To the reader: each result here is what a machine-learned model estimates the named functional would give, not a calculation or measurement. Some random noise has been added.

With the estimated DFT-r2SCAN functional, the relaxed work of separation (cost per unit area of detaching the film, with the impurity on the more favourable face) for In(101)/corundum-structured Al₂O₃(0001) with B at 1.17 monolayer coverage between film and substrate (remark: not checked against measurements) works out to 1.0 J/m2.
The relaxed work of adhesion obtained with estimated DFT-r2SCAN for Ru(0001) on ε-TaN-structured TaN(11-20) with N at 1/2 monolayer coverage trapped beneath the film (remark: not checked against measurements) is 0.6 J/m2.
With estimated r2SCAN+rVV10, the work of adhesion (energy per area to part the interface into relaxed surfaces, leaving the impurity where the energy is lower) for rutile-structured SiO₂(100) covered first with P at an areal density of 7.2 nm^-2 and then with Zn(0001) (remark: this method failed a lab check: a work of adhesion's change between two substrates) is 0.4 J/m2.
When the Al(111)/ZrSi(210) interface with 11.0 Ti atoms per square nanometre (remark: not checked against measurements) is treated with estimated DFT-r2SCAN, the relaxed work of adhesion is 3.43 J/m2.
The relaxed work of separation obtained with estimated DFT-r2SCAN for Pd(001) on baddeleyite-structured HfO₂(111) with S at 12.3 atoms per nm² between them (remark: not checked against measurements) is 0.04 J/m2.
The short answer is that the estimated DFT-r2SCAN impurity-modified work of separation for the Cu₃Au(111)-on-Co-ended CoSi(111) interface carrying a sheet density of 7.0e14 Al atoms per cm² (remark: not checked against measurements) is 2.3 J/m2.
The estimated r2SCAN+rVV10 prediction for the relaxed separation work of the Au(111)/NiGe(011) stack with an amount of S equivalent to 0.60 ML between the layers (remark: this method has passed no lab check, and failed one on pairs that react) is 0.8 J/m2.
The estimated DFT-r2SCAN result for the work of adhesion (energy per area to part the interface into relaxed surfaces, leaving the impurity where the energy is lower) of the Na(110)/Sn-ended Zr₂SnC(0001) stack with 12.2 atoms/nm² of C between the layers (remark: not checked against measurements) is 0.1 J/m2.
The estimated r2SCAN+rVV10 prediction for the relaxed work of adhesion of the interface between Sn(100) and YF₃(010) containing 13.6 atoms/nm² of H (remark: this method failed a lab check: a work of adhesion's change between two substrates) is 0.3 J/m2.
Note that the estimated DFT-r2SCAN separation energy per unit area (after relaxation, impurity kept on the side that minimizes the energy) for a film of Os(0001) on ZrO2-ended BaZrO₃(001) with 5.7 F atoms per square nanometre at the interface (remark: not checked against measurements) is about 0.96 J/m2.
For the relaxed separation work (lower of the values for leaving the impurity on the film or on the substrate) of the interface between Ag(111) and TiN(001) containing 5.1 C atoms per square nanometre (remark: not checked against measurements), estimated DFT-r2SCAN yields 1.08 J/m2.
